Surrogate-model predictions for materials that may not exist (not first-principles results).

Within ML-r2SCAN+rVV10 with HSE06 band edges, Pm-3n Cr3Si(110) on C2/m CuNbO3(021) (remark: this method failed a lab check) is found to have a Schottky barrier Φn of 0.53 eV.

I4/m Ti5Te4(110) on R-3c Ga2O3(0001) was studied in ML-r2SCAN+rVV10 with HSE06 band edges (remark: this method failed a lab check), where its Schottky barrier Φn equals 0.60 eV.